a-Fe0.4Co0.36Zr0.16Hf0.08; ML-r2SCAN (remark: a learned potential made the glass); formation energy per atom -0.03 eV per atom
orthorhombic Ir2S3 [Pnma, No. 62], migration of the sulfur vacancy, ion charge: -2, path: the easiest; ML-r²SCAN+rVV10 on a learned potential's paths; migration barrier 2.31 eV
tetragonal YInTe3 [I41/amd, No. 141]; ML-HSE06; E_form -1.02 eV per atom
monoclinic Sr2P3O8 [C2/m, No. 12], (100) surface; ML-r2SCAN; ionization energy 4.24 eV
orthorhombic Cu2ZnPtO4 [Cmmm, No. 65], (221) surface, from the bulk band edges; ML-r2SCAN; ionization energy 5.24 eV
amorphous HfO2 on Ge; ML-r²SCAN with hybrid band edges (remark: a learned potential made the glass; this method failed a lab check); conduction band offset (CBO, the insulator relative to the semiconductor) 2.70 eV
non-crystalline Si0.73K0.12Mg0.09Ge0.06O1.73; ML-r²SCAN+rVV10 (remark: a learned potential made the glass); elastic modulus (E) 55 GPa
non-crystalline Al0.46Hf0.31La0.15Mg0.08O1.61; ML-r²SCAN with HSE06's shift (remark: a learned potential made the glass; this method failed a lab check); predicted optical band gap E_g from the Tauc plot 5.85 eV
trigonal LaZnGeH [P3m1, No. 156], (11-21) surface; ML-r2SCAN; surface energy σ 1.09 J m⁻²
Na4BiH3AuSe5 [P1]; ML-r²SCAN+rVV10; effective mass of electrons 0.77 m_0
MnPt(110)/AlSb(110) interface; ML-r²SCAN+rVV10 (remark: this method failed a lab check); work per unit area to separate the interface into two free surfaces 2.22 J m⁻²
Be2C(111) covered by Sr2Ge(010); ML-r²SCAN+rVV10 with HSE06 band edges; valence band lineup (film measured from the substrate) 0.60 eV